Predictions of a model fitted to DFT (not simulated directly).

Compound & Symmetry & Method & Remark & Result \\
\hline
amorphous Zn41In32Sn20Hf7 oxide & - & ML-r2SCAN+rVV10 & a learned potential made the glass & mass density (ρ) 6.67 g/cm3 \\
TaS₂ (0001)/Pt₂B (0001) interface & - & ML-r2SCAN+rVV10 & this method failed a lab check & separation work 1.77 J/m2 \\
In0.125Al0.0625Ga0.8125As/AlAs0.5P0.5 on In0.3125Ga0.6875P(110) & - & ML-HSE06+SOC & this method failed a lab check & valence-band offset (In₀.₁₂₅Al₀.₀₆₂₅Ga₀.₈₁₂₅As minus AlAs₀.₅P₀.₅) 0.94 eV \\
MgSnP₂ & I-42d & ML-r2SCAN and r2SCAN+rVV10 & - & electronic dielectric constant 8.1 \\